## film of Cu<sub>3</sub>Au(111) on rutile-type MgF<sub>2</sub>(101)
ML-r²SCAN+rVV10 with HSE06 band edges results
n-type barrier height: 3.47 eV

## film of TiN(001) on orthorhombic perovskite-type LaGaO<sub>3</sub>(120)
ML-r²SCAN+rVV10 with HSE06 band edges results
n-type barrier height: 1.42 eV

## film of Rh(001) on wolframite-type ZnWO<sub>4</sub>(010)
ML-r²SCAN+rVV10 with HSE06 band edges results
n-type barrier height: 0.82 eV

## NiAl(110) on SiO2(110) (rutile structure)
ML-r²SCAN+rVV10 with HSE06 band edges results
n-type barrier height: 3.43 eV

## film of Pt<sub>3</sub>Sn(111) on fluorite-type CaF<sub>2</sub>(110)
ML-r²SCAN+rVV10 with HSE06 band edges results
n-type barrier height: 4.92 eV

## film of Sc(0001) on spinel-type ZnGa<sub>2</sub>O<sub>4</sub>(001)
ML-r²SCAN+rVV10 with HSE06 band edges results
n-type barrier height: 0.17 eV

## Ni(001) on SiC(110) (zinc blende structure)
ML-r²SCAN+rVV10 with HSE06 band edges results
n-type barrier height: 0.72 eV

## film of Tl(0001) on HfO<sub>2</sub>(001) (baddeleyite type)
ML-r²SCAN+rVV10 with HSE06 band edges results
n-type barrier height: 1.36 eV

## Zr(0001) on ZrO2(001) (tetragonal zirconia structure)
ML-r²SCAN+rVV10 with HSE06 band edges results
n-type barrier height: 0.95 eV

## film of CuZn(110) on spinel-type ZnAl<sub>2</sub>O<sub>4</sub>(001)
ML-r²SCAN+rVV10 with HSE06 band edges results
n-type barrier height: 2.65 eV

## film of Mg(0001) on La-terminated X1 oxyorthosilicate-type La<sub>2</sub>SiO<sub>5</sub>(010)
ML-r²SCAN+rVV10 with HSE06 band edges results
n-type barrier height: 1.48 eV

## film of Al<sub>3</sub>Sc(111) on X1 oxyorthosilicate-type La<sub>2</sub>SiO<sub>5</sub>(−101)
ML-r²SCAN+rVV10 with HSE06 band edges results
n-type barrier height: 2.14 eV

## film of Pt(001) on β-YF3-type YF<sub>3</sub>(001)
ML-r²SCAN+rVV10 with HSE06 band edges results
n-type barrier height: 5.38 eV

## film of Ni(111) on cubic perovskite-type KTaO<sub>3</sub>(110)
ML-r²SCAN+rVV10 with HSE06 band edges results
n-type barrier height: -0.20 eV

## film of Tl(0001) on orthorhombic perovskite-type LaScO<sub>3</sub>(100)
ML-r²SCAN+rVV10 with HSE06 band edges results
n-type barrier height: 2.28 eV

## Sb(0001) on SrF2(111) (fluorite structure)
ML-r²SCAN+rVV10 with HSE06 band edges results
n-type barrier height: 4.14 eV

## film of Fe(110) on B-type pentoxide-type Ta<sub>2</sub>O<sub>5</sub>(111)
ML-r²SCAN+rVV10 with HSE06 band edges results
n-type barrier height: 0.91 eV

## film of Al<sub>3</sub>Sc(111) on ilmenite-type MgTiO<sub>3</sub>(10−14)
ML-r²SCAN+rVV10 with HSE06 band edges results
n-type barrier height: 0.79 eV

## Cu(111) on AlF3(10−10) (rhombohedral trifluoride structure)
ML-r²SCAN+rVV10 with HSE06 band edges results
n-type barrier height: 2.50 eV

## Mo(110) on C(110) (diamond structure)
ML-r²SCAN+rVV10 with HSE06 band edges results
n-type barrier height: 4.14 eV

## film of K(110) on C(110) (diamond type)
ML-r²SCAN+rVV10 with HSE06 band edges results
n-type barrier height: 3.64 eV

## Ni(001) on InTaO4(010) (wolframite structure)
ML-r²SCAN+rVV10 with HSE06 band edges results
n-type barrier height: 1.78 eV

## film of Pt(001) on fluorite-type ThO<sub>2</sub>(111)
ML-r²SCAN+rVV10 with HSE06 band edges results
n-type barrier height: 3.25 eV

## film of Rh(111) on fluorite-type CaF<sub>2</sub>(111)
ML-r²SCAN+rVV10 with HSE06 band edges results
n-type barrier height: 4.21 eV